These calculated values have been blurred a little, so none is exact

We ran approximate HSE06 on a F dopant on an O site adjacent to a C dopant on an O site (F_O–C_O) in monoclinic hafnium(IV) oxide (P2₁/c) and found that its Ec − ε(2+/-) is 2.62 eV.
We ran approximate HSE06 on C on O's site next to Zr on Al's site in alpha-Al2O3 (R-3c) (remark: C_O–Zr_Al(+5) may not be converged; C_O–Zr_Al(+4) may not be converged; the host may rearrange around C_O–Zr_Al(+4); the host may rearrange around C_O–Zr_Al(+5)) and found that its ε(5+/4+) − Ev is 0.98 eV.
When the N self-interstitial adjacent to a Sc dopant on a Ga site (Nᵢ–Sc_Ga) in gallium mononitride is calculated with approximate HSE06, the ε(2+/+) − Ev is 0.92 eV.
We ran approximate HSE06 on a N dopant on an O site adjacent to a C dopant on an O site (N_O–C_O) in low quartz (silicon(IV) oxide) and found that its Eb ((C_O–N_O)[0] from C_O[0] + N_O[0], isolated defects minus complex) is 2.75 eV.